Estimates for ideal, clean interfaces

[surrogate r2SCAN+rVV10] rocksaline MgMoN2(10-12)/cubic GaAs(100): work of separation = 1.61 J m-2
[surrogate r2SCAN+rVV10] orthorhombic ZrPtGe(001)/monoclinic Y2SiO5(11-1) (remark: this method failed a lab check: work of separation): work of separation = 1.21 J m-2